# A fitted model's guesses (not first-principles results)

Formula; Method; Interface energy [J/m²]
PtPb4/AlN(0001) Schottky contact; ML-r2SCAN; 2.0